Q: What does ML-r2SCAN with HSE06 band edges give for a substitutional manganese impurity at the gallium site (Mn<sub>Ga</sub>) in monoclinic Ga<sub>2</sub>S<sub>3</sub> (gallium sulfide) (#9) (remark: further charges may be stable)?
A: The transition level ε(-/0) measured from the VBM is 0.93 eV.